Ga7AlAs8 (I-4m2) / ML-r2SCAN / vibrational free energy at 600 K: -142 meV/atom
ZrMgO3 (R3c) / ML-r2SCAN / vibrational free energy at 600 K: -30 meV/atom
Pt1 Sn4 Y1 (Cmcm, #63) / ML-r2SCAN / vibrational free energy at 600 K: -232 meV/atom
Co1 In3 S6 (P2_1/m, #11) / ML-r2SCAN / vibrational free energy at 600 K: -137 meV/atom
La2Mn2AsPO2 (Cm) / ML-r2SCAN / vibrational free energy at 600 K: -124 meV/atom
Ba1 Cl6 Ir1 (C2/c, #15) / ML-r2SCAN+rVV10 / vibrational free energy at 600 K: -166 meV/atom
CaAlPd7W21 (Im-3m) / ML-r2SCAN / vibrational free energy at 600 K: -159 meV/atom
Na2TlBr6 (C2/m) / ML-r2SCAN+U / vibrational free energy at 600 K: -249 meV/atom